Machine-learning estimates, not calculations

Ca on Hf's site next to Cd on Hf's site in monoclinic HfO2 (space group P21/c) was studied in ML-predicted HSE06 (remark: shallow levels aren't counted), where its (-2/-4) level relative to the valence band maximum equals 2.06 eV.
Within estimated HSE06, the Ga–Li complex (Ga_Si–Li_Si) in alpha-quartz SiO2 (remark: shallow levels aren't counted) is found to have a (-1/-2) level relative to the valence band maximum of 3.36 eV.
Within ML-estimated HSE06, the As–Na complex (As_O–Na_i) in sapphire (Al2O3) (remark: shallow levels aren't counted) is found to have a (+6/+5) level relative to the valence band maximum of 0.11 eV.
Within estimated HSE06, the As–Ti complex (As_Ga–Ti_Ga) in wurtzite GaN (remark: shallow levels aren't counted) is found to have a (+3/+2) level relative to the valence band maximum of 1.88 eV.
Within ML-estimated HSE06, the Re–Ti complex (Re_Ga–Ti_Ga) in zincblende GaP (remark: shallow levels aren't counted) is found to have a (+1/0) level relative to the valence band maximum of 0.98 eV.
The C–W complex (C_O–W_Ga) in monoclinic Ga2O3 was studied in estimated HSE06 (remark: shallow levels aren't counted), where its (+6/+5) level relative to the valence band maximum equals 1.44 eV.
Within surrogate HSE06, the Mg–S complex (Mg_Si–S_N) in β-Si3N4 (remark: shallow levels aren't counted) is found to have a (+2/+1) level relative to the valence band maximum of 0.05 eV.
As on Y's site next to interstitial Fe in cubic Y2O3 (space group Ia-3) was studied in estimated HSE06 (remark: shallow levels aren't counted), where its (+4/+3) level relative to the valence band maximum equals 1.67 eV.
A pair made of a potassium atom occupying a titanium lattice site and a molybdenum atom occupying a titanium lattice site in tetragonal SrTiO₃ was studied in ML-estimated HSE06 (remark: shallow levels aren't counted), where its (-1/-2) level relative to the valence band maximum equals 2.85 eV.
The Na–P complex (Na_Zn–P_O) in InGaZnO4 (space group P2/m) (modeled as an ordered alloy) was studied in ML-predicted HSE06 (remark: shallow levels aren't counted), where its (-1/-2) level relative to the valence band maximum equals 2.76 eV.
Within ML-estimated HSE06, the O–Sn complex (O_In–Sn_In) in bixbyite In2O3 (space group Ia-3) (remark: shallow levels aren't counted) is found to have a (+2/+1) level relative to the valence band maximum of 1.82 eV.
F on O's site next to Nb on Be's site in wurtzite BeO (space group P63mc) was studied in surrogate HSE06 (remark: shallow levels aren't counted), where its (+3/+2) level relative to the valence band maximum equals 2.7 eV.
Within ML-predicted HSE06, the Nb–Fe complex (Nb_Ge–Fe_i) in rutile GeO2 (remark: shallow levels aren't counted) is found to have a (+2/+1) level relative to the valence band maximum of 2.87 eV.
The Mo–N complex (Mo_Ga–N_As) in zincblende GaAs was studied in ML-predicted HSE06 (remark: shallow levels aren't counted), where its (+1/0) level relative to the valence band maximum equals 0.72 eV.
Si on C's site next to interstitial Li in C (space group Fd-3m) was studied in ML-predicted HSE06 (remark: shallow levels aren't counted), where its (+1/0) level relative to the valence band maximum equals 4.32 eV.
The Mg–N complex (Mg_La–N_O) in A-La2O3 was studied in surrogate HSE06 (remark: shallow levels aren't counted), where its (+1/-1) level relative to the valence band maximum equals 2.38 eV.
The Ti–O complex (Ti_B–O_i) in c-BN was studied in ML-estimated HSE06 (remark: shallow levels aren't counted), where its (-1/-2) level relative to the valence band maximum equals 5.57 eV.
Within ML-predicted HSE06, Ni in an interstitial position adjacent to vanadium in an interstitial position in 3C-SiC (space group F-43m) (remark: shallow levels aren't counted) is found to have a (+2/+1) level relative to the valence band maximum of 1.15 eV.
The vacancy–Ni complex (V_Mg–Ni_i) in rocksalt MgO was studied in ML-HSE06 (remark: shallow levels aren't counted), where its (+2/+1) level relative to the valence band maximum equals 0.43 eV.
The C–Na complex (C_O–Na_Hf) in HfZrO4 (space group Pc) (modeled as an ordered alloy) was studied in ML-predicted HSE06 (remark: shallow levels aren't counted), where its (-3/-5) level relative to the valence band maximum equals 4.02 eV.
The Pd–C complex (Pd_Si–C_i) in diamond cubic Si (space group Fd-3m) was studied in surrogate HSE06 (remark: shallow levels aren't counted), where its (+1/0) level relative to the valence band maximum equals 0.18 eV.
The B–H complex (B_Zr–H_i) in monoclinic ZrO2 (space group P21/c) was studied in estimated HSE06 (remark: shallow levels aren't counted), where its (+1/0) level relative to the valence band maximum equals 0.72 eV.
The As–O complex (As_In–O_i) in zincblende InP (space group F-43m) was studied in ML-predicted HSE06 (remark: shallow levels aren't counted), where its (+1/0) level relative to the valence band maximum equals 0.78 eV.
Within surrogate HSE06, the Be–Nb complex (Be_Al–Nb_Al) in wurtzite AlN (space group P63mc) (remark: shallow levels aren't counted) is found to have a (+1/0) level relative to the valence band maximum of 3.53 eV.
The Li–Lu complex (Li_W–Lu_W) in 2H-WS2 was studied in ML-estimated HSE06 (remark: shallow levels aren't counted), where its (-1/-2) level relative to the valence band maximum equals 0.68 eV.
Within estimated HSE06, the Be–Na complex (Be_Ca–Na_Ca) in fluorite CaF2 (remark: shallow levels aren't counted) is found to have a (-1/-2) level relative to the valence band maximum of 9.12 eV.